Predictions of a model fitted to DFT:

With ML-DFT (r2SCAN), we obtain for Ba2Au6P3 (P-62m) a lowest of the three principal unscreened plasma energies of 1.60 eV.
With ML-DFT (r2SCAN), we obtain for Zr6VSn (P4/mmm) a lowest of the three principal unscreened plasma energies of 2.43 eV.
Calculations on In4HfZn2Al (R-3m) with ML-DFT (r2SCAN) yield a lowest of the three principal unscreened plasma energies of 4.64 eV.
With ML-DFT (r2SCAN), we obtain for RuIr2Zn (P4/mmm) a lowest of the three principal unscreened plasma energies of 5.75 eV.
Calculations on ZrTi2Ru3 (Cmmm) with ML-DFT (r2SCAN) yield a lowest of the three principal unscreened plasma energies of 4.20 eV.
With ML-DFT (r2SCAN), we obtain for HfSc3Ge2C2 (P3m1) a lowest of the three principal unscreened plasma energies of 0.99 eV.
With ML-DFT (r2SCAN), we obtain for HfLa7P2 (I4/mmm) a lowest of the three principal unscreened plasma energies of 2.08 eV.
Calculations on AgIn2Ge2 (P4/mbm) with ML-DFT (r2SCAN) yield a lowest of the three principal unscreened plasma energies of 5.41 eV.
With ML-DFT (r2SCAN), we obtain for Mn2Cu4GaAl (P4/mmm) a lowest of the three principal unscreened plasma energies of 6.69 eV.
Calculations on NiAuB (Pnma) with ML-DFT (r2SCAN) yield a lowest of the three principal unscreened plasma energies of 3.50 eV.
Calculations on BaCaZn2In4 (Amm2) with ML-DFT (r2SCAN) yield a lowest of the three principal unscreened plasma energies of 3.27 eV.
Calculations on MgZn4V (C2/m) with ML-DFT (r2SCAN) yield a lowest of the three principal unscreened plasma energies of 2.83 eV.
Calculations on Sr3Mo4As4 (Immm) with ML-DFT (r2SCAN) yield a lowest of the three principal unscreened plasma energies of 0.99 eV.
With ML-DFT (r2SCAN), we obtain for Co3InSn2 (P-6m2) a lowest of the three principal unscreened plasma energies of 2.02 eV.
Calculations on Sc2V (C2/m) with ML-DFT (r2SCAN) yield a lowest of the three principal unscreened plasma energies of 1.37 eV.
Calculations on Y2LaAu4 (Immm) with ML-DFT (r2SCAN) yield a lowest of the three principal unscreened plasma energies of 3.03 eV.
With ML-DFT (r2SCAN), we obtain for Ni3RhPt2 (P2/m) a lowest of the three principal unscreened plasma energies of 5.28 eV.
Calculations on Sn4SbSe3 (I4/mmm) with ML-r2SCAN+rVV10 yield a lowest of the three principal unscreened plasma energies of 3.09 eV.
Calculations on BaAu2Zn2Y (P-3m1) with ML-DFT (r2SCAN) yield a lowest of the three principal unscreened plasma energies of 2.48 eV.
Calculations on InCuF4 (I4/mcm) with ML-r2SCAN+U yield a lowest of the three principal unscreened plasma energies of 0.62 eV.
Calculations on Sr6Ag5Sb (Immm) with ML-DFT (r2SCAN) yield a lowest of the three principal unscreened plasma energies of 2.56 eV.
With ML-DFT (r2SCAN), we obtain for Zr3NbPt2 (P4/mmm) a lowest of the three principal unscreened plasma energies of 3.86 eV.
Calculations on MoRuB8 (Pmma) with ML-DFT (r2SCAN) yield a lowest of the three principal unscreened plasma energies of 2.46 eV.
Calculations on Hf2Pt4Mg3As (P-4m2) with ML-DFT (r2SCAN) yield a lowest of the three principal unscreened plasma energies of 2.47 eV.